Estimated by a model fitted to DFT

| formula | theory | remark | work per unit area to separate the interface into two free surfaces [J/m²] |
|---|---|---|---|
| α-Ti3SiC2 (0001) deposited on cubic ThO2 (111) | ML-r²SCAN+rVV10 | this method failed a lab check: work of separation | 2 |